Estimates from a network trained on simulations for known or invented materials:

Calculations on YSn3 on an InP (110) substrate with ML-r2SCAN with HSE06 band edges (remark: this method failed a lab check) yield an n-SBH of 0.20 eV.